ZnZrNb$_2$O$_8$ (space group P2, #3) | ML-r²SCAN | largest longitudinal component of the piezoelectric stress tensor in any direction: 2.06 C/m²
Cs$_2$PO$_3$F (space group Pnma, #62) | ML-r²SCAN | energy separation to the next conduction band: 0.84 eV